Estimates from a network trained on simulations for materials that may not exist (not simulated directly)

Task: estimate the ML-HSE result for the (0 1 1) surface of teschemacherite (NH4HCO3) (from the bulk band edges).
Answer: valence band maximum below the vacuum level 7.47 eV

Task: estimate the ML-r²SCAN+rVV10 result for HfO2-SiO2-Al2O3-Y2O3 glass (molar ratio 46.5:37.2:9.9:6.4) (remark: a learned potential made the glass).
Answer: energy of formation ΔE_f -3.40 eV/atom